ML estimates for real and hypothetical materials (not simulated directly)

[ML-r2SCAN] AsCe₆O₁₂ in P4mm, No. 99: predicted bandgap = 0.00 eV